# Surrogate-model predictions for real and hypothetical materials (not calculations)

ML-r2SCAN run on MoZnBaF7 [Fdd2], absolute temperature 300 K finished: κ_lat without phonon-isotope scattering = 1.07 W m-1 K-1